Estimates, from a fitted model

# ML-estimated Youngs modulus [GPa]; ML-estimated formation enthalpy per atom [eV/atom]; ML-estimated Debye temperature [kelvin]; ML-estimated average atomic volume [Å³/atom]
In$_2$La | 80 -0.58 220 28.3
AlC$_4$SiZr$_6$ | 280 -0.96 570 15.22
Al$_2$CaO$_7$Tm$_2$ | 270 -3.69 600 10.75
MnSn0.1667Zn0.1533Cu0.0133C0.3333 | 180 -0.12 390 12.37
Fe$_{1.8}$Ru$_{0.2}$P | 240 -0.49 480 11.37
AlMo$_5$P$_2$ (I4/mcm) | 280 -0.45 450 14.27
Hf$_{0.8}$Ti$_{0.2}$C$_{0.87}$ | 420 -1.06 560 12.67
Sb$_{1.7}$As$_{0.3}$O$_3$ | 49 -1.45 250 16.36